formula	method	remark	metal gate effective work function [eV]
Cr3Ir on amorphous ZrO2	ML-r²SCAN	a learned potential made the glass; this method failed a lab check	4.25
Mn3Ir/amorphous Al2O3	ML-r²SCAN	a learned potential made the glass; this method failed a lab check	4.51
crystalline Tc3Ta/amorphous ZrO2, with 2 O/nm² at the interface	ML-r²SCAN	a learned potential made the glass; this method failed a lab check	4.14
Sc3Sr/amorphous ZrO2, with 2 O/nm² at the interface	ML-r²SCAN	a learned potential made the glass; this method failed a lab check	3.48